# Approximate values from a learned model for real and hypothetical materials (not calculations)

[ML-r2SCAN+rVV10] amorphous zinc indium tin gallium oxide (Zn0.39In0.31Sn0.22Ga0.08O1.415) (remark: a learned potential made the glass): elastic modulus = 109 GPa
[ML-r2SCAN+rVV10] amorphous Si-C-O (19 at.% C and 10 at.% O, balance Si, 2.341 g/cm3) (remark: a learned potential made the glass): elastic modulus = 130 GPa
[ML-r2SCAN+rVV10] amorphous Ge34Sn17Te39Se10 (remark: a learned potential made the glass): elastic modulus = 29.4 GPa
[ML-r²SCAN] Cu-Al-B glass (23 at.% Al and 13 at.% B, balance Cu) (remark: a learned potential made the glass; the modulus is about 15% above a fully relaxed glass's): elastic modulus = 111 GPa
[ML-r2SCAN+rVV10] amorphous GaAlON (25.8 at.% Ga, 18.7 at.% Al, 33.3 at.% O and 22.2 at.% N) (remark: a learned potential made the glass): elastic modulus = 150 GPa
[ML-r2SCAN+rVV10] amorphous SiBLuON (20.3 at.% Si, 16.1 at.% B, 5 at.% Lu, 31.7 at.% O and 27 at.% N) (remark: a learned potential made the glass): elastic modulus = 109 GPa
[ML-r2SCAN+rVV10] amorphous lanthanum silicon phosphorus aluminum oxide (La0.42Si0.24P0.17Al0.17O1.79) (remark: a learned potential made the glass): elastic modulus = 74 GPa
[ML-r2SCAN+rVV10] amorphous Si95N5 at 2.257 g/cm³ (remark: a learned potential made the glass): elastic modulus = 114 GPa